Machine-learning estimates, not calculations

baddeleyite-type hafnium(IV) oxide, Na-Sn pair (Na_Hf–Sn_Hf)
functional: surrogate hybrid DFT (HSE06)
remark: shallow levels aren't counted
transition level (3-/-) above E_v: 1.73 eV